{"compound": "Li2CN2", "space_group": "C2/m", "method": "ML-r²SCAN", "maximum phonon frequency [cm⁻¹]": 2301}
{"compound": "AuAlO3", "space_group": "R-3c", "method": "ML-r²SCAN", "maximum phonon frequency [cm⁻¹]": 756}
{"compound": "Sr3Sc2Te2O10", "space_group": "C2/m", "method": "ML-r²SCAN", "maximum phonon frequency [cm⁻¹]": 764}
{"compound": "MgBeSn2As4", "space_group": "I-4", "method": "ML-r2SCAN+rVV10", "maximum phonon frequency [cm⁻¹]": 471}
{"compound": "Ca3Al2O6", "space_group": "I4/mmm", "method": "ML-r²SCAN", "maximum phonon frequency [cm⁻¹]": 860}
{"compound": "HfCr2Ni5O10", "space_group": "C2", "method": "ML-r²SCAN", "maximum phonon frequency [cm⁻¹]": 686}
{"compound": "PtGeSe", "space_group": "Pca2_1", "method": "ML-r²SCAN", "maximum phonon frequency [cm⁻¹]": 277}
{"compound": "Na3Ca2MnP45N2", "space_group": "Ibam", "method": "ML-r2SCAN+rVV10", "maximum phonon frequency [cm⁻¹]": 684}
{"compound": "Pb(CCl3)F", "space_group": "P-62c", "method": "ML-r2SCAN+U", "maximum phonon frequency [cm⁻¹]": 1547}
{"compound": "KAlW2O8", "space_group": "C2/c", "method": "ML-r²SCAN", "maximum phonon frequency [cm⁻¹]": 1039}
{"compound": "Na2SiO3", "space_group": "Fddd", "method": "ML-r²SCAN", "maximum phonon frequency [cm⁻¹]": 1090}
{"compound": "Nd2O2(CN2)", "space_group": "P-3m1", "method": "ML-r²SCAN", "maximum phonon frequency [cm⁻¹]": 2210}